Machine-learning estimates, not calculations

Within estimated r²SCAN+rVV10, orthorhombic Ru5Si3 (010) on top of pyroxene-type BiGaO3 (001) (remark: this method failed a lab check: work of separation) is found to have a work of separation per unit area of 1.72 J/m².
Within estimated r²SCAN+rVV10, B2 TbMg (100) on top of hexagonal Nb2GaC (0001) is found to have a work of separation per unit area of 3.3 J/m².
Within estimated r²SCAN+rVV10, V(110) on ZrSi(111) (FeB structure) (remark: this method has passed no lab check, and failed one on pairs that react) is found to have an interface separation energy of 3.89 J/m².
the CuAu (101)/GaN (10−10) interface was studied in estimated r²SCAN+rVV10 (remark: this method failed its lab check), where its interface separation energy equals 1.62 J/m².
orthorhombic NbB (010) on top of orthorhombic antiperovskite Sr3SiO (010) was studied in estimated r²SCAN+rVV10 (remark: this method failed a lab check: work of separation), where its work of separation per unit area equals 1.48 J/m².
Within estimated r²SCAN+rVV10, tetragonal V5Si3 (100) on top of marcasite-type NiSb2 (101) is found to have a work of separation per unit area of 3.06 J/m².
Within estimated r²SCAN+rVV10, sulvanite-type Cu3VSe4 (110) on top of cubic La2Hf2O7 (110) is found to have a work of separation per unit area of 0.72 J/m².
cubic NiAl (111) on top of orthorhombic PdSi (101) was studied in estimated r²SCAN+rVV10, where its work of separation per unit area equals 3.24 J/m².
P42/mnm MoO2(001) on Pm-3m PrHg(100) was studied in estimated r²SCAN+rVV10, where its work of separation per unit area equals 3.06 J/m².
cubic La (100) on top of triclinic HfZrO4 (001) [baddeleyite (001)] was studied in estimated r²SCAN+rVV10 (remark: this method failed a lab check: work of separation), where its work of separation per unit area equals 2.43 J/m².
Within estimated r²SCAN+rVV10, hexagonal Tm (0001) on top of tetragonal Ca4As2O (001) (remark: this method failed a lab check: work of separation) is found to have a work of separation per unit area of 1.23 J/m².
NaCl-type ThGe (100) on top of orthorhombic Cr3C2 (001) was studied in estimated r²SCAN+rVV10, where its work of separation per unit area equals 3.11 J/m².
Fd-3m LaRh2(100) on P63/mmc PtSb(10-10) was studied in estimated r²SCAN+rVV10, where its work of separation per unit area equals 2.81 J/m².
Pnma Fe3C(110) on I4/mcm Ir3Si(101) was studied in estimated r²SCAN+rVV10, where its work of separation per unit area equals 4.63 J/m².
hexagonal LaGa2 (0001) on top of cubic TbHg (110) was studied in estimated r²SCAN+rVV10, where its work of separation per unit area equals 2.11 J/m².
cubic Ir (110) on top of orthorhombic Cs2P3 (001) was studied in estimated r²SCAN+rVV10 (remark: this method failed a lab check: work of separation), where its work of separation per unit area equals 0.66 J/m².